Estimated by a model fitted to DFT

| Compound | Theory | Work of separation [J/m^2] |
|---|---|---|
| Fm-3m Al(110) on Fm-3m Rh(111) | ML-r2SCAN+rVV10 | 4.58 |
| Fd-3m LaRh2(111) on Pbcn W2C(010) | ML-r2SCAN+rVV10 | 3.78 |